GaP(110) covered by Ti3Rh5 by ML-r2SCAN -> interfacial energy per unit area (γ_int) 0.61 J m⁻²
InAlP2(110) covered by TiSe by ML-r2SCAN -> interfacial energy per unit area (γ_int) 0.69 J m⁻²
BaGe on AlGaSb2(001) by ML-r2SCAN -> interfacial energy per unit area (γ_int) -0.45 J m⁻²
CdZnTe2(001) covered by TiC by ML-r2SCAN -> interfacial energy per unit area (γ_int) 0.86 J m⁻²